Learned estimates of DFT results for materials that may not exist (not first-principles results)

## In0.5625Al0.4375As0.875Sb0.125/In0.1875Al0.8125Sb on In0.9Ga0.1As(110)
ML-HSE06+SOC results
remark: this method failed a lab check
electron barrier from the first layer into the second: 0.72 eV

## In0.875Ga0.125As0.375P0.625/GaP0.6875Sb0.3125 on InSb(001)
ML-HSE06+SOC results
remark: this method failed a lab check
electron barrier from the first layer into the second: 0.06 eV

## HgZnS (Hg content 68.75%)/Al<sub>0.8125</sub>Ga<sub>0.1875</sub>As<sub>0.8125</sub>P<sub>0.1875</sub> interface grown on GaAs(001)
ML-HSE06+SOC results
remark: this method failed a lab check
electron barrier from the first layer into the second: 1.24 eV

## InAsP (P content 68.75%)/GaAsSb (Sb content 50%) interface grown on GaAs(001)
ML-HSE06+SOC results
remark: this method failed a lab check
electron barrier from the first layer into the second: 0.47 eV

## SiGe (Ge content 25%)/InAlP (In content 62.5%) interface grown on GaAs(001)
ML-HSE06+SOC results
remark: this method failed a lab check
electron barrier from the first layer into the second: 0.65 eV

## AlAs<sub>0.0625</sub>P<sub>0.6875</sub>Sb<sub>0.25</sub>/AlGaAs (Al content 68.75%) interface grown on InP(001)
ML-HSE06+SOC results
remark: this method failed a lab check
electron barrier from the first layer into the second: 0.34 eV

## In0.6875Ga0.3125As/Al0.5625Ga0.4375As0.125Sb0.875 on InAs(001)
ML-HSE06+SOC results
remark: this method failed a lab check
electron barrier from the first layer into the second: 1.30 eV

## InGaAs (In content 25%)/HgMgSe (Hg content 68.75%) interface grown on InP(001)
ML-HSE06+SOC results
remark: this method failed a lab check
electron barrier from the first layer into the second: -0.45 eV

## In0.8125Ga0.1875As/In0.1875Al0.8125As0.75Sb0.25 on InP(001)
ML-HSE06+SOC results
remark: this method failed a lab check
electron barrier from the first layer into the second: 1.05 eV

## CdS<sub>0.375</sub>Se<sub>0.5625</sub>Te<sub>0.0625</sub>/CdMgSe (Cd content 18.75%) interface grown on InAs(001)
ML-HSE06+SOC results
remark: this method failed a lab check
electron barrier from the first layer into the second: 0.93 eV

## ZnCdSe (Zn content 37.5%)/In<sub>0.625</sub>Al<sub>0.375</sub>As<sub>0.75</sub>P<sub>0.25</sub> interface grown on InAs(001)
ML-HSE06+SOC results
remark: this method failed a lab check
electron barrier from the first layer into the second: 0.18 eV

## AlGaN (Al content 25%)/InAlN (In content 25%) interface grown on Al<sub>0.9375</sub>Ga<sub>0.0625</sub>N(10−10)
ML-HSE06+SOC results
remark: this method failed a lab check
electron barrier from the first layer into the second: -0.34 eV

## AlSb/CdMgSe (Cd content 31.25%) interface grown on AlSb(001)
ML-HSE06+SOC results
remark: this method failed a lab check
electron barrier from the first layer into the second: -0.72 eV

## GaAs0.125P0.875/In0.875Ga0.125P on GaAs0.75Sb0.25(001)
ML-HSE06+SOC results
remark: this method failed a lab check
electron barrier from the first layer into the second: -0.12 eV

## Ge/AlGaP (Al content 50%) interface grown on Al<sub>0.5</sub>Ga<sub>0.5</sub>P(001)
ML-HSE06+SOC results
remark: this method failed a lab check
electron barrier from the first layer into the second: -0.10 eV

## InAs0.5625P0.3125Sb0.125/GaP0.0625Sb0.9375 on InAs0.625P0.375(001)
ML-HSE06+SOC results
remark: this method failed a lab check
electron barrier from the first layer into the second: 0.78 eV